Estimates for ideal, clean interfaces

formula, theory, work of separation [J/m2]
cubic VN(100) covered by tetragonal HfH₂(101), ML-estimated r2SCAN+rVV10, 2.52
cubic NdB₆(111) covered by hexagonal NbN(101̄0), ML-estimated r2SCAN+rVV10, 1.76